According to ML-r2SCAN+U, SrNiO(BO₃) (C2, monoclinic) (temperature: 300 K) has an isotopically pure lattice thermal conductivity of 3.4 W/(m K).
At the ML-r2SCAN+rVV10 level, 1L MoSi₂N₄ contacted by RuO₂ (110) shows a unrelaxed work of separation of 0.39 J/m².
According to ML-HSE06, amorphous GaGeSbSe (atomic ratio Ga:Ge:Sb:Se = 19:7:13:61) (remark: a learned potential made the glass) has an estimated gap without tail states of 2.21 eV.
According to ML-r2SCAN, NiLaTe₂ (P-3m1, trigonal) has an estimated band gap of 0.00 eV.
According to ML-r2SCAN+D3, amorphous GaAsSbSe (atomic ratio Ga:As:Sb:Se = 12:13:7:68) (remark: a learned potential made the glass) has an estimated gap without tail states of 1.39 eV.
According to ML-r2SCAN, La₈PtCr₂ (C2/m, monoclinic) has a plasma frequency of 1.91 eV.
According to ML-r2SCAN, the SrCa₂Gd₆Pt₃O₁₈(100) surface (P1, triclinic) has an ionization energy of 3.86 eV.
At the ML-r2SCAN with HSE06 band edges level, a PtCoO₂/diamond (111) stack (remark: this method failed a lab check) shows an electron barrier of 3.80 eV.
At the ML-r2SCAN+U+rVV10 level, KMgCrBr₆ (P-31c, trigonal) shows a formation energy of -1.41 eV per atom.
At the ML-r2SCAN level, crystalline Al3Ta on amorphous HfO2 (remark: a learned potential made the glass; this method failed a lab check) shows an effective work function of 3.63 eV.
At the ML-r2SCAN with HSE06 band edges level, O on As's site in AgAl3As2Se2 (P-4m2) (remark: further charges may be stable) shows a transition level above valence band (+1/0) of 1.12 eV.
According to ML-r2SCAN, Ba₃MgGe₂ (Ibam, orthorhombic) (temperature: 300 K) has an isotopically pure lattice thermal conductivity of 0.98 W/(m K).